Compound  Space group  Theory  Estimated onset above band gap [eV]
Ac2TiMoO8  I41/acd, No. 142  ML-r2SCAN shifted to the HSE06 gap  0.15
MgWMoN4  P3m1, No. 156  ML-r2SCAN shifted to the HSE06 gap  1.04